# Values estimated by a neural network for possibly hypothetical materials (not first-principles results)

## Fm-3m KF(100) on Pm-3m Ti3AlC(100)
ML-r²SCAN+rVV10 results
remark: this method failed a lab check
work of separation (WoS): 0.9 J/m2

## Li1 Sb1 Sn1 Te3 (space group Imm2, orthorhombic)
ML-r²SCAN+rVV10 results
formation enthalpy: -0.4 eV/atom

## cubic YPd3(110)/pyroxene-type BiGaO3(001) Schottky contact, fit 2
ML-r²SCAN+rVV10 with HSE06 band edges results
remark: this method failed a lab check
Φ_Bn: 0.6 eV

## Be4 S3 Se2 Zn1 (space group C2/m, monoclinic)
ML-r²SCAN+rVV10 results
compression modulus: 83 GPa